| formula | theory | remark | result |
|---|---|---|---|
| La0.5Y0.5GaO3/NaSbO3 on BaHf0.25Ti0.75O3(001) | an ML model of a dielectric-dependent hybrid + SOC | this method failed a lab check | CBM of NaSbO3 relative to La0.5Y0.5GaO3 -3.30 eV |
| YInO3/Y0.5Bi0.5Ga0.75Lu0.25O3, (001) orientation, at the in-plane lattice constant of SrTiO3 | an ML model of a dielectric-dependent hybrid + SOC | this method failed a lab check | CBM of Y0.5Bi0.5Ga0.75Lu0.25O3 relative to YInO3 -0.04 eV |
| β-Al1.25Ga0.75O3/β-Al0.75Ga1.25O3, (001) orientation, at the in-plane lattice constant of β-Al1.5In0.5O3 | an ML model of a dielectric-dependent hybrid + SOC | this method failed a lab check | CBM of β-Al0.75Ga1.25O3 relative to β-Al1.25Ga0.75O3 -0.48 eV |
| β-Al0.5In0.5GaO3/β-Al1.25In0.5Ga0.25O3, (010) orientation, at the in-plane lattice constant of β-Al0.75In0.5Ga0.75O3 | an ML model of a dielectric-dependent hybrid + SOC | this method failed a lab check | CBM of β-Al1.25In0.5Ga0.25O3 relative to β-Al0.5In0.5GaO3 0.49 eV |
| β-Al0.75Ga1.25O3/β-Al1.5Ga0.5O3 on β-Ga2O3(010) | an ML model of a dielectric-dependent hybrid + SOC | this method failed a lab check | CBM of β-Al1.5Ga0.5O3 relative to β-Al0.75Ga1.25O3 0.69 eV |
| LaGaO3/NaSbO3, (001) orientation, at the in-plane lattice constant of LSAT | an ML model of a dielectric-dependent hybrid + SOC | this method failed a lab check | CBM of NaSbO3 relative to LaGaO3 -3.06 eV |
| β-Al1.25In0.25Ga0.5O3/β-Al0.75In0.25GaO3 on β-Ga2O3(001) | an ML model of a dielectric-dependent hybrid + SOC | this method failed a lab check | CBM of β-Al0.75In0.25GaO3 relative to β-Al1.25In0.25Ga0.5O3 -0.22 eV |
| β-Al0.75In0.5Ga0.75O3/β-AlGaO3 on β-Al1.5Ga0.5O3(001) | an ML model of a dielectric-dependent hybrid + SOC | this method failed a lab check | CBM of β-AlGaO3 relative to β-Al0.75In0.5Ga0.75O3 1.11 eV |
| β-Al0.5In0.25Ga1.25O3/β-AlGaO3 on β-Al1.25In0.25Ga0.5O3(001) | an ML model of a dielectric-dependent hybrid + SOC | this method failed a lab check | CBM of β-AlGaO3 relative to β-Al0.5In0.25Ga1.25O3 0.77 eV |
| PbTiO3/SrZr0.25Sn0.75O3 on PbTiO3(001) | an ML model of a dielectric-dependent hybrid + SOC | this method failed a lab check | CBM of SrZr0.25Sn0.75O3 relative to PbTiO3 1.54 eV |
| AgSbO3/KTaO3, (001) orientation, at the in-plane lattice constant of CaSnO3 | an ML model of a dielectric-dependent hybrid + SOC | this method failed a lab check | CBM of KTaO3 relative to AgSbO3 1.98 eV |
| La0.5Y0.5LuO3/PbTiO3, (001) orientation, at the in-plane lattice constant of La0.5Bi0.5LuO3 | an ML model of a dielectric-dependent hybrid + SOC | this method failed a lab check | CBM of PbTiO3 relative to La0.5Y0.5LuO3 -3.44 eV |
| β-AlGaO3/β-Al1.5In0.5O3, (010) orientation, at the in-plane lattice constant of β-Ga2O3 | an ML model of a dielectric-dependent hybrid + SOC | this method failed a lab check | CBM of β-Al1.5In0.5O3 relative to β-AlGaO3 -0.29 eV |
| PbHf0.25Ge0.75O3/AgNbO3, (001) orientation, at the in-plane lattice constant of NaTa0.5Sb0.5O3 | an ML model of a dielectric-dependent hybrid + SOC | this method failed a lab check | CBM of AgNbO3 relative to PbHf0.25Ge0.75O3 -0.88 eV |
| BiGaO3/AgTaO3, (001) orientation, at the in-plane lattice constant of NdGaO3 | an ML model of a dielectric-dependent hybrid + SOC | this method failed a lab check | CBM of AgTaO3 relative to BiGaO3 -0.24 eV |
| KTa0.5Nb0.5O3/AgTa0.5Sb0.5O3, (001) orientation, at the in-plane lattice constant of SrTiO3 | an ML model of a dielectric-dependent hybrid + SOC | this method failed a lab check | CBM of AgTa0.5Sb0.5O3 relative to KTa0.5Nb0.5O3 0.89 eV |
| CaSnO3/LaAl0.75In0.25O3, (001) orientation, at the in-plane lattice constant of Ba0.5Sr0.5TiO3 | an ML model of a dielectric-dependent hybrid + SOC | this method failed a lab check | CBM of LaAl0.75In0.25O3 relative to CaSnO3 1.99 eV |
| NaNbO3/CaSnO3, (001) orientation, at the in-plane lattice constant of K0.5Ag0.5TaO3 | an ML model of a dielectric-dependent hybrid + SOC | this method failed a lab check | CBM of CaSnO3 relative to NaNbO3 0.89 eV |
| LaScO3/YInO3, (001) orientation, at the in-plane lattice constant of SrSnO3 | an ML model of a dielectric-dependent hybrid + SOC | this method failed a lab check | CBM of YInO3 relative to LaScO3 -1.27 eV |
| Sr0.5Pb0.5HfO3/AgTaO3, (001) orientation, at the in-plane lattice constant of KTaO3 | an ML model of a dielectric-dependent hybrid + SOC | this method failed a lab check | CBM of AgTaO3 relative to Sr0.5Pb0.5HfO3 -0.90 eV |
| β-Al1.25In0.5Ga0.25O3/β-Al0.5In0.5GaO3 on β-Al1.25Ga0.75O3(−201) | an ML model of a dielectric-dependent hybrid + SOC | this method failed a lab check | CBM of β-Al0.5In0.5GaO3 relative to β-Al1.25In0.5Ga0.25O3 -0.51 eV |
| Ba0.5Pb0.5HfO3/Sr0.5Pb0.5Sn0.75Ti0.25O3, (001) orientation, at the in-plane lattice constant of BaSn0.5Ge0.5O3 | an ML model of a dielectric-dependent hybrid + SOC | this method failed a lab check | CBM of Sr0.5Pb0.5Sn0.75Ti0.25O3 relative to Ba0.5Pb0.5HfO3 -0.04 eV |
| NaTaO3/La0.5Bi0.5ScO3, (001) orientation, at the in-plane lattice constant of Sr0.5Ca0.5HfO3 | an ML model of a dielectric-dependent hybrid + SOC | this method failed a lab check | CBM of La0.5Bi0.5ScO3 relative to NaTaO3 0.50 eV |
| NaTaO3/Na0.5Ag0.5TaO3, (001) orientation, at the in-plane lattice constant of SrGeO3 | an ML model of a dielectric-dependent hybrid + SOC | this method failed a lab check | CBM of Na0.5Ag0.5TaO3 relative to NaTaO3 -0.20 eV |
| β-Al0.75Ga1.25O3/β-Al1.25Ga0.75O3, (010) orientation, at the in-plane lattice constant of β-In2S3 | an ML model of a dielectric-dependent hybrid + SOC | this method failed a lab check | CBM of β-Al1.25Ga0.75O3 relative to β-Al0.75Ga1.25O3 0.52 eV |
| K0.5Ag0.5NbO3/LaGa0.5In0.5O3, (001) orientation, at the in-plane lattice constant of PbSnO3 | an ML model of a dielectric-dependent hybrid + SOC | this method failed a lab check | CBM of LaGa0.5In0.5O3 relative to K0.5Ag0.5NbO3 2.05 eV |
| β-AlGaO3/β-Al0.75In0.25GaO3, (−201) orientation, at the in-plane lattice constant of β-Al0.5Ga1.5O3 | an ML model of a dielectric-dependent hybrid + SOC | this method failed a lab check | CBM of β-Al0.75In0.25GaO3 relative to β-AlGaO3 -0.35 eV |
| BaHf0.75Ti0.25O3/NaSbO3, (001) orientation, at the in-plane lattice constant of BaZrO3 | an ML model of a dielectric-dependent hybrid + SOC | this method failed a lab check | CBM of NaSbO3 relative to BaHf0.75Ti0.25O3 -2.29 eV |
| β-Al0.5Ga1.5O3/β-Al1.5In0.5O3, (001) orientation, at the in-plane lattice constant of β-Al0.25In0.25Ga1.5O3 | an ML model of a dielectric-dependent hybrid + SOC | this method failed a lab check | CBM of β-Al1.5In0.5O3 relative to β-Al0.5Ga1.5O3 0.48 eV |
| SrHfO3/PbHf0.25Sn0.75O3 on Ba0.5Pb0.5TiO3(001) | an ML model of a dielectric-dependent hybrid + SOC | this method failed a lab check | CBM of PbHf0.25Sn0.75O3 relative to SrHfO3 -2.05 eV |
| SrSnO3/PbHf0.25Ti0.75O3, (001) orientation, at the in-plane lattice constant of K0.5Na0.5Ta0.25Nb0.75O3 | an ML model of a dielectric-dependent hybrid + SOC | this method failed a lab check | CBM of PbHf0.25Ti0.75O3 relative to SrSnO3 -0.40 eV |
| β-AlIn0.25Ga0.75O3/β-Al1.25In0.5Ga0.25O3 on β-Al0.75Ga1.25O3(−201) | an ML model of a dielectric-dependent hybrid + SOC | this method failed a lab check | CBM of β-Al1.25In0.5Ga0.25O3 relative to β-AlIn0.25Ga0.75O3 -0.05 eV |